Approximate values from a learned model for possibly hypothetical materials.

ML-r2SCAN+rVV10 with HSE06 band edges gives GdVO4 (100)/triclinic HfZrO4 (001) [baddeleyite (001)] (remark: 4f levels left out) a valence band offset ΔEv (positive if lower in HfZrO4) of -0.57 eV.